{"compound": "Cu1 Ga1 Se1 Te1", "space_group": "Cc", "system": "selenium vacancy", "method": "ML-DD-RSH-CAM", "remark": "further charges may be stable", "(0/-) thermodynamic transition level below the conduction band edge [eV]": 0.60}